# ML estimates for possibly hypothetical materials (not calculations)

ML-r2SCAN run on Rh4Si2Zn (P4/mmm) finished: intraband plasma frequency = 5.93 eV